Machine-learning estimates, not calculations

4H-SiC, (Si_C–Co_i) defect complex / estimated HSE06 hybrid DFT / binding energy (positive if they attract) (Si_C(+1) + Co_i(+2) → Si_C–Co_i(+3)) 0.71 eV
diamond cubic Si [Fd-3m], Sb on Si's site next to interstitial Li / ML-HSE06 hybrid DFT / binding energy (positive if they attract) (Sb_Si(+1) + Li_i(+1) → Sb_Si–Li_i(+2)) -0.4 eV
α-quartz GeO2, (La_Ge–Va_O) defect complex / ML-HSE06 hybrid DFT / binding energy (positive if they attract) (Fermi level at the host's own trapped hole's level) 0.49 eV
ZnGaInO4 [#10], (Al_Ga–Fe_i) defect complex, alloy in an ordered configuration / ML-HSE06 hybrid DFT / binding energy (positive if they attract) (Al_Ga(0) + Fe_i(0) → Al_Ga–Fe_i(0)) 0.03 eV
beta-Ga2O3 [#12], (Zn_Ga–Na_i) defect complex / ML-estimated HSE06 hybrid DFT / binding energy (positive if they attract) (Fermi level at mid-gap) 0.72 eV
baddeleyite-type HfO2, (Hf_O–Cu_i) defect complex / surrogate HSE06 hybrid DFT / binding energy (positive if they attract) (Hf_O(-1) + Cu_i(-1) → Hf_O–Cu_i(-2)) 1.45 eV
hexagonal La2O3 [#164], (Ti_La–Fe_i) defect complex / ML-HSE06 hybrid DFT / binding energy (positive if they attract) (Ti_La(-1) + Fe_i(0) → Ti_La–Fe_i(-1)) 0.74 eV
zinc-blende CdTe [F-43m], O on Te's site next to O on Te's site / ML-HSE06 hybrid DFT / binding energy (positive if they attract) (O_Te(0) + O_Te(0) → O_Te–O_Te(0)) 0.16 eV
wurtzite GaN, (Cd_Ga–Cu_i) defect complex / ML-estimated HSE06 hybrid DFT / binding energy (positive if they attract) (Cd_Ga(-1) + Cu_i(+2) → Cd_Ga–Cu_i(+1)) 1.32 eV
tetragonal TiSrO3, (Fe_Ti–Y_Ti) defect complex / ML-predicted HSE06 hybrid DFT / binding energy (positive if they attract) (Fe_Ti(-2) + Y_Ti(-1) → Fe_Ti–Y_Ti(-3)) -0.19 eV
wurtzite ZnO [#186], (Si_Zn–Fe_i) defect complex / ML-estimated HSE06 hybrid DFT / binding energy (positive if they attract) (Si_Zn(+2) + Fe_i(+1) → Si_Zn–Fe_i(+3)) -1.07 eV
B3 AlAs, (Hf_Al–Te_As) defect complex / ML-predicted HSE06 hybrid DFT / binding energy (positive if they attract) (Fermi level at the valence band's top) -0.37 eV